compound; symmetry; case; method; ΔEf [eV]
Ta5PtNi2; P-4m2, #115; neutral missing nickel atom, under nickel-rich conditions; ML-r2SCAN; 2.70
Te3SO8; P-1; neutral O vacancy, O-rich; ML-r2SCAN+rVV10; 2.51
Rb6GaSb3; P21/m, #11; neutral missing antimony atom, under antimony-rich conditions; ML-r2SCAN+rVV10; 2.51
Ba3Al2Si2; Immm, #71; neutral missing silicon atom, under silicon-rich conditions; ML-r2SCAN; 2.27
Sb3GaN; Cmcm, #63; neutral missing nitrogen atom, under nitrogen-rich conditions; ML-r2SCAN; 1.26
CsCr2ZrO8; P-3m1, #164; neutral missing cesium atom, under cesium-rich conditions; ML-r2SCAN+U; 4.16
ThZrC2; R-3m, #166; neutral missing carbon atom, under carbon-rich conditions; ML-r2SCAN; 0.20
Zn3Al6SiP4Se8; I-4, #82; neutral missing selenium atom, under selenium-rich conditions; ML-r2SCAN; 3.45
Ir2ZrSb; P63/mmc; neutral Ir vacancy, Ir-rich; ML-r2SCAN; 0.50
Pt2IrO6; Pmn21; neutral Ir vacancy, Ir-rich; ML-r2SCAN; 4.29
CeIrSiN; P4/nmm, #129; neutral missing nitrogen atom, under nitrogen-rich conditions; ML-r2SCAN; 3.12
MnTaN2; Cmcm, #63; neutral missing nitrogen atom, under nitrogen-rich conditions; ML-r2SCAN; 2.23
Hf3Ni4Ge2; P-62m, #189; neutral missing nickel atom, under nickel-rich conditions; ML-r2SCAN; 1.30
Au3NiSi3; Pnma; neutral Ni vacancy, Ni-rich; ML-r2SCAN; 1.56
Rb2LiAlBi2; Ibam, #72; neutral missing lithium atom, under lithium-rich conditions; ML-r2SCAN+rVV10; 1.49
Sr2CuCoN2; Pmmm, #47; neutral missing nitrogen atom, under nitrogen-rich conditions; ML-r2SCAN; 3.09